Surrogate-model predictions

Calculations on R3̄m HgIn(101̄4) on top of Fm3̄m SnF₃(100) with ML-predicted r2SCAN+rVV10 (remark: this method failed a lab check: work of separation) yield an ideal work of separation of 0.5 J m⁻².

With ML-predicted r2SCAN+rVV10, we obtain for P6₃/mmc Be(0001) on top of I4/m Ti₄O₅(100) an ideal work of separation of 2.6 J m⁻².

With ML-predicted r2SCAN+rVV10, we obtain for P-6m2 WC(10-10) on C2/m TaSb2(001) an ideal work of separation of 3.6 J m⁻².

Calculations on Fd-3m HfW2(100) on Cmcm ScGe(111) with ML-predicted r2SCAN+rVV10 yield an ideal work of separation of 3.8 J m⁻².

With ML-predicted r2SCAN+rVV10, we obtain for I4/mmm Gd₂BiO₂(103) on top of C2/m Ga₄GeO₈(201̄) (remark: this method failed a lab check: work of separation) an ideal work of separation of 1 J m⁻².

With ML-predicted r2SCAN+rVV10, we obtain for Cmce KO(110) on top of Fm3̄m CaO(100) an ideal work of separation of 0.4 J m⁻².

With ML-predicted r2SCAN+rVV10, we obtain for Fd3̄m C(100) on top of P4/nmm LaOF(001) an ideal work of separation of 1.3 J m⁻².

Calculations on AgMg(110) on Mo5Si3(101) (W5Si3 structure) with ML-predicted r2SCAN+rVV10 (remark: this method has passed no lab check, and failed one on pairs that react) yield an ideal work of separation of 2.4 J m⁻².

Calculations on Pm-3m YAg(100) on I4/mmm Mn2Au(001) with ML-predicted r2SCAN+rVV10 yield an ideal work of separation of 2.8 J m⁻².

Calculations on the TiN(001)/rutile-type SnO₂(100) interface with ML-predicted r2SCAN+rVV10 (remark: this method failed a lab check: a work of adhesion's change between two substrates) yield an ideal work of separation of 1.8 J m⁻².

Calculations on P6̄m2 TaN(101̄0) on top of I4/mcm Co₂B(110) with ML-predicted r2SCAN+rVV10 yield an ideal work of separation of 3.3 J m⁻².

With ML-predicted r2SCAN+rVV10, we obtain for Fm-3m LaBi(100) on P4/mcc TaTe4(100) an ideal work of separation of 0.7 J m⁻².